Rough figures, taken from calculations and perturbed at random.

The table lists the approximate r²SCAN+rVV10 with HSE06 band edges φ_Bp for a TiSi2(111) (Fddd) contact to cubic CdTe(110) (remark: this method failed a lab check: a barrier's change between two metals on one substrate) as 1.0 eV.
For a NbSi2/ZnS(001) stack (remark: this method failed a lab check: a barrier's change between two contacts on one III–V crystal; this method failed a lab check: a barrier's change between two nitrides or other such compounds on Si or Ge), the approximate r²SCAN with HSE06 band edges φ_Bp is 2.06 eV.
The entry for a tetragonal Y2BiO2(101) contact to tetragonal CuBSe2(110) (remark: this method failed a lab check: a barrier's change between two metals on one substrate) records the approximate r²SCAN+rVV10 with HSE06 band edges φ_Bp as 1.62 eV.
With approximate r²SCAN with HSE06 band edges, the φ_Bp for a ZrRu/AlGaSb2(001) stack (remark: this method failed its lab check) is 0.28 eV.
This section concerns a tetragonal MoSi2(001) contact to cubic SrSe(100) (remark: this method failed a lab check: a barrier's change between two metals on one substrate), whose φ_Bp in approximate r²SCAN+rVV10 with HSE06 band edges is about 2.0 eV.
The φ_Bp obtained with approximate r²SCAN with HSE06 band edges for crystalline AlCu deposited on HfO2 (remark: a learned potential made the glass; doubtful) is about 4.24 eV.
Result for a NbN(100) contact to 1L BiOI (remark: this method failed a lab check: a barrier's change between two contacts, against spectra), approximate r²SCAN+rVV10 with HSE06 band edges level, φ_Bp: about 2.56 eV.
Result for Eu on InP(110) (remark: this method failed a lab check: a barrier's change between two contacts on one III–V crystal; this method failed a lab check: a barrier's change between two nitrides or other such compounds on Si or Ge), approximate r²SCAN with HSE06 band edges level, φ_Bp: about 1.01 eV.
With approximate r²SCAN with HSE06 band edges, the φ_Bp for a TiPt8/6H-SiC(000-1) stack (remark: this method failed its lab check) is 2.4 eV.
Next is a film of Ga2O3 on GaSb (remark: a learned potential made the glass; this method failed its lab check), where approximate r²SCAN with hybrid band edges puts the VBO (barrier for holes) at about 4.61 eV.
In approximate r²SCAN with HSE06 band edges, the φ_Bp associated with a MoSi2/CdZnTe2(110) stack (remark: this method failed a lab check: a barrier's change between two contacts on one III–V crystal; this method failed a lab check: a barrier's change between two nitrides or other such compounds on Si or Ge) is about 0.50 eV.
Property: φ_Bp; system: a hexagonal V2AlC(0001) contact to PbFCl-type LaSF(001) (remark: this method failed a lab check: a barrier's change between two metals on one substrate); approximate r²SCAN+rVV10 with HSE06 band edges value: about 2.44 eV.
For a Ru2B3/β-Ga2O3(-201) stack (remark: this method failed its lab check), the approximate r²SCAN with HSE06 band edges φ_Bp is about 3.86 eV.
The approximate r²SCAN with HSE06 band edges data give the φ_Bp for VPt on 6H-SiC(000-1) (remark: this method failed its lab check) as about 2.4 eV.
Turning to a monoclinic NbTe2(20-1) contact to GaSe(0001) (P63/mmc) (remark: this method failed a lab check: a barrier's change between two metals on one substrate), the approximate r²SCAN+rVV10 with HSE06 band edges φ_Bp amounts to about 0.8 eV.
